Estimates for ideal, clean interfaces

formula & method & remark & ideal work of separation [J/m^2] \\
\hline
Cmcm SrSn(111) on I-42d CuInS2(110) & estimated r2SCAN+rVV10 & this method failed a lab check: work of separation & 1.3 \\
HoMg (110) on a lead telluride (110) substrate & estimated r2SCAN+rVV10 & this method failed a lab check: work of separation & 1.6 \\
tetragonal molybdenum dioxide (101) on a MgMoN$_{2}$ (0001) substrate & estimated r2SCAN+rVV10 & this method failed a lab check: work of separation & 2.8 \\
palladium silicide (10$\bar{1}$0) on a strontium metavanadate (100) substrate & estimated r2SCAN+rVV10 & this method failed a lab check: work of separation & 0.9 \\
R-3m HgIn(10-14) on P4/mmm MnPd(110) & estimated r2SCAN+rVV10 & - & 2.2 \\
P4/mcc NbTe4(100) on Pmn21 AgCd2GaS4(110) & estimated r2SCAN+rVV10 & this method failed a lab check: work of separation & 0.3 \\
Ta$_{4}$N$_{5}$ (100) on a chromium dioxide (100) substrate & estimated r2SCAN+rVV10 & - & 2.7 \\
ZrRh$_{3}$ (100) on an iron diarsenide (101) substrate & estimated r2SCAN+rVV10 & this method failed a lab check: work of separation & 3.6 \\
Zr$_{5}$Te$_{6}$ (10$\bar{1}$0) on a platinum silicide (100) substrate & estimated r2SCAN+rVV10 & - & 1.6 \\
Co$_{2}$FeGa (100) on an iron platinum (100) substrate & estimated r2SCAN+rVV10 & - & 5.9 \\
gold (111) on a Ti$_{8}$Se$_{3}$ (001) substrate & estimated r2SCAN+rVV10 & - & 2.9 \\
hafnium oxide (101) (tetragonal zirconia type) covered by yttrium (0001) & estimated r2SCAN+rVV10 & this method failed a lab check: a work of adhesion's change between two substrates & 2.1 \\